According to ML-DFT-r2SCAN, tetragonal lithium zinc sulfide Li₂ZnS₂ (space group P4₂/nmc, #137) (remark: without LO-TO splitting) has a highest zone-center phonon of 434 cm-1.
According to ML-r²SCAN+rVV10, orthorhombic barium bismuth aluminum selenide Ba₂BiAlSe₅ (space group Cmc2₁, #36) (remark: without LO-TO splitting) has a highest zone-center phonon of 409 cm-1.
At the ML-DFT-r2SCAN level, tetragonal lithium nickel indium fluoride LiNiInF₆ (space group P4₂nm, #102) (remark: without LO-TO splitting) shows a highest zone-center phonon of 557 cm-1.
At the ML-r²SCAN+rVV10 level, MgBe26HgTe28 (space group P3) (remark: without LO-TO splitting) shows a highest zone-center phonon of 578 cm-1.
According to ML-r²SCAN+rVV10, rhombohedral neodymium yttrium scandium selenide NdYSc₆Se₁₂ (space group R3̄, #148) (remark: without LO-TO splitting) has a highest zone-center phonon of 289 cm-1.
At the ML-PBE0 level, monoclinic Y₂SiO₅ (space group P2₁/c, #14) (remark: without LO-TO splitting) shows a highest zone-center phonon of 1032 cm-1.
According to ML-DFT-r2SCAN, Na2Lu4Ti6O19 (space group P43212) (remark: without LO-TO splitting) has a highest zone-center phonon of 847 cm-1.
At the ML-DFT-r2SCAN level, triclinic Sr₆Cu₂GeIrO₁₂ (space group P1̄, #2) (remark: without LO-TO splitting) shows a highest zone-center phonon of 721 cm-1.
According to ML-r²SCAN+rVV10, orthorhombic rubidium magnesium arsenide Rb₂MgAs₂ (space group Cmcm, #63) (remark: without LO-TO splitting) has a highest zone-center phonon of 334 cm-1.
At the ML-DFT-r2SCAN level, cubic rhodium zinc germanide Rh₄Zn₃Ge (space group Im3̄m, #229) (remark: without LO-TO splitting) shows a highest zone-center phonon of 240 cm-1.
At the ML-DFT-r2SCAN level, trigonal SrGeSeO₆ (space group P3̄1c, #163) (remark: without LO-TO splitting) shows a highest zone-center phonon of 745 cm-1.
According to ML-DFT-r2SCAN, orthorhombic thallium nickel platinum sulfide Tl₄Ni₃Pt₃S₈ (space group Ibam, #72) (remark: without LO-TO splitting) has a highest zone-center phonon of 395 cm-1.
According to ML-r²SCAN+rVV10, Mg3BeS4 (space group P-43m) (remark: without LO-TO splitting) has a highest zone-center phonon of 456 cm-1.
According to ML-DFT-r2SCAN, tetragonal RbBa₂SnO₄F (space group I4/mcm, #140) (remark: without LO-TO splitting) has a highest zone-center phonon of 670 cm-1.
According to ML-DFT-r2SCAN, orthorhombic NaUO₂(AlO₃) (space group Pbcm, #57) (remark: without LO-TO splitting) has a highest zone-center phonon of 958 cm-1.
At the ML-r²SCAN+rVV10 level, orthorhombic Sr₂ScSbTe₅ (space group Pnma, #62) (remark: without LO-TO splitting) shows a highest zone-center phonon of 231 cm-1.
At the ML-r²SCAN+rVV10 level, monoclinic Ba₃Ca₃AsP₂N (space group P2₁, #4) (remark: without LO-TO splitting) shows a highest zone-center phonon of 396 cm-1.
According to ML-r²SCANh, triclinic RbC₂N₇O₆ (space group P1̄, #2) (remark: without LO-TO splitting) has a highest zone-center phonon of 1799 cm-1.
According to ML-DFT-r2SCAN, orthorhombic cesium lithium thorium oxide CsLiThO₃ (space group Cmcm, #63) (remark: without LO-TO splitting) has a highest zone-center phonon of 657 cm-1.
According to ML-DFT-r2SCAN, monoclinic strontium nickel nitride SrNiN₃ (space group C2/m, #12) (remark: without LO-TO splitting) has a highest zone-center phonon of 2029 cm-1.
At the ML-r²SCAN+U level, monoclinic Ca₂FeSbS₆ (space group P2₁/c, #14) (remark: without LO-TO splitting) shows a highest zone-center phonon of 354 cm-1.
At the ML-r²SCANh level, RaNb2O6 (space group C2221) (remark: without LO-TO splitting) shows a highest zone-center phonon of 907 cm-1.
According to ML-HSEsol, monoclinic LiGaSi₂Se₆ (space group Cc, #9) (remark: without LO-TO splitting) has a highest zone-center phonon of 491 cm-1.
At the ML-DFT-r2SCAN level, Cu2PbS3 (space group Imm2) (remark: without LO-TO splitting) shows a highest zone-center phonon of 310 cm-1.